Estimates, from a fitted model

# ML-estimated specific electrical resistance [μΩ cm]; ML-estimated bulk modulus [GPa]; ML-estimated characteristic Debye temperature [K]; ML-estimated melting point T_m [K]
Al6Si7Ni16 54 180 444 1434
Al₄Ce 40.3 78 371 1493
YbAu₅ 12.0 130 173 1425
DyCo₄C₂ 95 190 418 1595
V₂PO 228 180 529 2007
Ni₁₂Sb₅ 30.0 160 324 1369
Er₂O₂In 63 80 245 1819
HoFe₂P₂C 145 160 443 1748
ErPtP 77 140 261 1987
Ba₃Ir₄O₁₃ 399 120 307 1481
Pd2.27Au1.73 9.6 180 223 1445
Sn₅Au₆ 25.1 80 157 706
VTiCGa 35.7 180 604 2073
LaNiSbO 561 80 249 1601
In₂AgSe 62 49 166 748
TmGe₃Au 56 90 240 1125
YOs₄Sb₁₂ 269 110 273 1517
Hf₃Sn 95 120 201 2100
Sr₃Ge₁₃Ir₄ 171 100 257 1283
tetragonal YOCd₃ (space group I4mm) 59 78 229 1220
NdAgCu₂ 36.2 78 215 1092
YbRh₁.₉₄Ru₀.₀₆Pb 22.7 140 205 1607
Ta5P 96 230 286 2461
Hf₄Fe₂O 209 180 271 1919